## melt-quenched amorphous Nb$_{2}$O$_{5}$-TiO$_{2}$-ZrO$_{2}$ (molar ratio 49.3:35.8:14.9)
ML-r2SCAN+rVV10 results
remark: a learned potential made the glass
mass density ρ$_{m}$: 4.36 g/cm3

## melt-quenched amorphous Ge$_{49}$Se$_{39}$Te$_{12}$
ML-r2SCAN+rVV10 results
remark: a learned potential made the glass
mass density ρ$_{m}$: 4.95 g/cm3

## amorphous S73W19Se8 oxide
ML-r2SCAN+rVV10 results
remark: a learned potential made the glass
mass density ρ$_{m}$: 3.70 g/cm3

## melt-quenched amorphous S$_{38}$As$_{37}$Ge$_{25}$
ML-r2SCAN+rVV10 results
remark: a learned potential made the glass
mass density ρ$_{m}$: 3.76 g/cm3

## melt-quenched amorphous Se$_{40}$In$_{35}$Ge$_{25}$
ML-r2SCAN+rVV10 results
remark: a learned potential made the glass
mass density ρ$_{m}$: 5.60 g/cm3

## amorphous Ti87Ga13 oxide
ML-r2SCAN+rVV10 results
remark: a learned potential made the glass
mass density ρ$_{m}$: 4.05 g/cm3

## melt-quenched amorphous ZnO-In$_{2}$O$_{3}$-Ga$_{2}$O$_{3}$-SnO$_{2}$ (molar ratio 66.2:16.6:10.8:6.4)
ML-r2SCAN+rVV10 results
remark: a learned potential made the glass
mass density ρ$_{m}$: 5.99 g/cm3

## melt-quenched amorphous In$_{2}$O$_{3}$-Ta$_{2}$O$_{5}$ (molar ratio 86:14)
ML-r2SCAN+rVV10 results
remark: a learned potential made the glass
mass density ρ$_{m}$: 7.17 g/cm3

## amorphous Zn58La42 oxide
ML-r2SCAN+rVV10 results
remark: a learned potential made the glass
mass density ρ$_{m}$: 5.97 g/cm3

## melt-quenched amorphous GeO$_{2}$-SiO$_{2}$ (49 mol% SiO$_{2}$, balance GeO$_{2}$)
ML-r2SCAN+rVV10 results
remark: a learned potential made the glass
mass density ρ$_{m}$: 2.95 g/cm3

## amorphous Zr33Mg29Nb23Hf15 oxide
ML-r2SCAN+rVV10 results
remark: a learned potential made the glass
mass density ρ$_{m}$: 5.49 g/cm3

## melt-quenched amorphous S$_{47}$Sr$_{33}$Sn$_{20}$
ML-r2SCAN+rVV10 results
remark: a learned potential made the glass
mass density ρ$_{m}$: 4.33 g/cm3